Machine-learning estimates, not calculations

Ti migration by the vacancy mechanism in SiC (space group P63mc) (4H, on C's site, paired with a vacancy of C, charge +1) was studied in ML-estimated r2SCAN, where its migration barrier equals 5.34 eV.

Within surrogate r2SCAN, Nb_i [+5] in bixbyite In2O3 is found to have a kinetic barrier to long-range diffusion of 1.65 eV.

Within ML-predicted r2SCAN, Cd(i) with charge +2 in SiGe, ordered as zinc blende (the real alloy is random) is found to have an activation energy for migration of 0.59 eV.

Within ML-r2SCAN, the interstitial Sc atom in the +3 charge state in Al2O3 (space group R-3c) (corundum) is found to have an energy barrier for diffusion (excluding formation) of 3.56 eV.

S substituting As and migrating via a As vacancy with charge -1 in zinc-blende GaAs was studied in ML-r2SCAN, where its hopping barrier for long-range diffusion equals 2.62 eV.

Within ML-HSE06, Al migration by the interstitial mechanism in Cu2O (space group Pn-3m) (cuprite, charge +3) is found to have a migration energy of 0.79 eV.

Migration of interstitial Mn in TiO2 (space group I41/amd) (anatase, charge +2) was studied in ML-r2SCAN, where its migration enthalpy equals 0.77 eV.

Si hopping via vacancies in AlAs (space group F-43m) (zinc-blende, on Al's site, paired with a vacancy of Al, charge -2) was studied in surrogate HSE06, where its long-range migration barrier equals 2.44 eV.

Hf interstitial [+4] in bulk 2H-WS2 was studied in ML-predicted HSE06, where its long-range migration barrier equals 1.57 eV.

Within estimated r2SCAN, migration of interstitial Na in LiTaO3 (space group R3c) (rhombohedral, charge +1) is found to have a kinetic barrier to long-range diffusion of 1.32 eV.

Within ML-estimated r2SCAN, Ta interstitial in the -1 charge state in germanium is found to have a migration barrier of 1.63 eV.

Mo atom at an interstitial site with charge +3 in bulk 2H-WSe2 was studied in ML-HSE06, where its migration barrier equals 1.63 eV.

Within ML-estimated r2SCAN, Te_O + V_O complex in the 0 charge state in SnO2 (rutile) is found to have a kinetic barrier to long-range diffusion of 3.36 eV.

The N interstitial with charge -3 in GaP (zinc-blende) was studied in surrogate r2SCAN, where its diffusion barrier equals 1.58 eV.

Ti_i in charge state +3 in MgO (rock-salt) was studied in estimated r2SCAN, where its migration barrier equals 1.7 eV.

Vanadium interstitial migration in cadmium telluride (space group F$\bar{4}$3m, No. 216) (zinc-blende, 2+ charge state) was studied in ML-estimated DFT-HSE06, where its migration barrier equals 1.01 eV.

Within ML-estimated r2SCAN, I substituting O and migrating via a O vacancy carrying total charge +1 in La2O3 (hexagonal) is found to have a long-range migration barrier of 2.82 eV.

Within ML-estimated HSE06, interstitial C in the -2 charge state in silicon is found to have an energy barrier for diffusion (excluding formation) of 0.76 eV.

Within ML-estimated r2SCAN, Ta atom at an interstitial site in charge state +5 in LaAlO3 (space group R-3c) (rhombohedral) is found to have a diffusion barrier of 3.28 eV.

Within surrogate r2SCAN, interstitial In diffusion in GeO2 (space group P42/mnm) (rutile, charge +3) is found to have a migration barrier of 0.58 eV.

Interstitial Cl atoms, q = +3 in ZrSiO4 (zircon-type) was studied in ML-HSE06, where its migration barrier equals 1.16 eV.

Within ML-r2SCAN, Ru_N bound to a nearest-neighbour N vacancy in ZrN (rock-salt) is found to have a migration enthalpy of 3.86 eV.

F_Ti with a neighbouring V_Ti in Ti (hcp) was studied in estimated r2SCAN, where its migration barrier equals 1.26 eV.

Vacancy-mediated Co_Si (V_Si partner) in NiSi2 (space group Fm-3m) (fluorite-type) was studied in surrogate r2SCAN, where its kinetic barrier to long-range diffusion equals 1.72 eV.